Machine-learning estimates, not calculations

According to surrogate HSE06, a complex of the C-on-Al substitution and substitutional Ga on the O site at nearest-neighbour separation in θ-Al2O3 (remark: shallow levels aren't counted) has a transition level above valence band (+4/+2) of 2.03 eV.
According to ML-HSE06, one W atom in place of a host Hf atom and C occupying one O site on neighbouring sites in ferroelectric orthorhombic HfO2 (remark: shallow levels aren't counted) has a thermodynamic charge transition level (+4/0) from the valence band of 2.57 eV.
At the ML-HSE06 level, the first-neighbour pair formed by the C_i defect and O at an interstitial site in β-Si3N4 (remark: shallow levels aren't counted) shows a position of the +2/+1 level above the VBM of 0.62 eV.
According to surrogate HSE06, a single Ga vacancy next to substitutional Li on the Ga site in wurtzite GaN (remark: shallow levels aren't counted) has a E(+1/0) − E_VBM of 0.72 eV.
At the ML-predicted HSE06 level, W at a site normally held by Al paired with Ga substituting for Al at nearest-neighbour distance in wurtzite AlN in P63mc (remark: shallow levels aren't counted) shows a ε(+1/0) above the valence band maximum of 3.92 eV.
At the estimated HSE06 level, Y at a site normally held by Ge paired with one Cr atom in an interstitial position at nearest-neighbour distance in rutile GeO2 in P42/mnm (remark: shallow levels aren't counted) shows a transition level above valence band (+1/0) of 3.01 eV.
At the ML-HSE06 level, the nearest-neighbour pair of one N atom in place of a host C atom and the Cu_Si substitutional defect in 4H-SiC (remark: shallow levels aren't counted) shows a position of the 0/-1 level above the VBM of 0.88 eV.
At the surrogate HSE06 level, B on Si's site next to Ca on Si's site in α-quartz SiO2 (remark: shallow levels aren't counted) shows a ε(+2/+1) referenced to the valence band edge of 0.13 eV.
At the ML-predicted HSE06 level, a complex of a Be_B substitution and substitutional zinc on the boron sublattice in hexagonal BN (remark: shallow levels aren't counted) shows a E(-1/-2) − E_VBM of 3.09 eV.
According to surrogate HSE06, interstitial Na next to interstitial vanadium (V, which isn't a vacancy) in diamond cubic Si in Fd-3m (remark: shallow levels aren't counted) has a transition level above valence band (+1/0) of 0.92 eV.